Estimates, from a fitted model

Columns: ML-estimated high-frequency relative permittivity; ML-estimated energy gap [eV]; ML-estimated thermal conductivity λ [W/(m K)]; ML-estimated Debye temperature θ_D [K]; ML-estimated melting temperature [K]
MgTeO3 | 3.75 4.3 2.33 383 1260
SrH4Br2O2 | 2.92 6.0 1.21 239 641
Pb0.55Sn0.45S | 13.5 1.1 0.497 199 1072
Nb3Dy4PS16 | 7.1 1.9 1.49 282 1495
In2FeTe4 | 9.5 0.9 1.67 172 1029
Ba3Bi0.7Pb0.3N | 11.8 0.46 0.69 151 1313
Mg3Ga4Se9 | 6.0 2.5 3.07 232 1258
CdSb2Pb3O9 | 5.2 3.1 1.34 284 1320